Machine-learning estimates:

When C₄H₁₁ClSi (Pna2₁, no. 33) is calculated with ML-r²SCAN+rVV10, the mh is 9.5 m_e.
We ran ML-r2SCAN on ScPt on BP(001) and found that its specific interface energy γi is 0.68 J/m^2.
We ran ML-r2SCAN on Sr₃CaNiIr₃Au₂₀ (Cmmm, no. 65) and found that its room-temperature resistivity is 26.5 μΩ-cm.
When a (001)-oriented In₂HfTi₃B₃N₃ surface (Cm, no. 8) is calculated with ML-r2SCAN, the E_surf is 0.59 J/m^2.